Learned estimates of DFT results for known or invented materials.

Rb4Dy3ScS8 (space group R-3m) | ML-r2SCAN+rVV10 | me* 0.62 m_e
ordered ScSi₀.₅Ge₀.₅Te₃ (space group C2/m, No. 12) | ML-r²SCAN | hole mass 0.61 m_e
F₈K₂P (space group C2/m, No. 12), Fᵢ migration, ion charge: -1, path: the easiest | ML-r2SCAN on a learned potential's paths | migration barrier 0.36 eV
P3̄m1 MgCl₂(0001) on top of Pnma Sb₂Se₃(100) | ML-r2SCAN+rVV10 (remark: this method failed a lab check) | W_sep 0.15 J/m2
TiGe7O16 (space group Immm) | ML-r2SCANh | high-frequency dielectric constant 4.17
LiSe₂Y (space group R3̄m, No. 166) | ML-r²SCAN | total (electronic + ionic) dielectric constant 19.1
two-layer NiAs₂O₆ slab | ML-r2SCAN+rVV10 (remark: this method failed a lab check) | work of separation W_sep 0.418 J/m2
Hf5TaCo4 (space group P4/mmm) | ML-r²SCAN | formation energy from the elements -0.27 eV/atom
melt-quenched amorphous Ca₀.₅₄Si₀.₃Al₀.₁₆O₁.₃₈ | ML-r2SCAN+rVV10 (remark: a learned potential made the glass) | modulus of elasticity 78 GPa
Au₃Cs₂Cu₃S₄ (space group P3̄m1, No. 164) | ML-r²SCAN | isotopically pure average lattice thermal conductivity at 300 K (r2SCAN, BTE) 0.68 W m⁻¹ K⁻¹
MgCa3Se4 (space group Cmmm), Ag on Mg's site | an ML model of the study of a defect (r2SCAN, against HSE06's band edges, with one trapped carrier's self-interaction removed) (remark: further charges may be stable) | ΔHf of the defect at EF = E_VBM + Eg/2 in its most favorable growth limit -0.10 eV
tin(II) hydrogen phosphate (space group P2₁/c, No. 14), sulfur-for-oxygen substitution | ML-r2SCAN+rVV10 with HSE06 band edges (remark: further charges may be stable) | (+1/0) CTL above the VBM 0.76 eV
ZrWC2 (space group P63/mmc) | ML-vdW-DF-cx | predicted band gap Eg 0.00 eV
amorphous Si80Mg14B6 oxide | ML-r2SCAN+rVV10 (remark: a learned potential made the glass) | modulus of elasticity 67 GPa
KAg2SbS4 (space group I-42m), (001) surface | ML-r2SCAN+rVV10 | specific surface energy 0.36 J/m2
amorphous Si78Y22 oxynitride with 28% N | ML-r2SCAN+rVV10 (remark: a learned potential made the glass) | energy of formation -2.57 eV/atom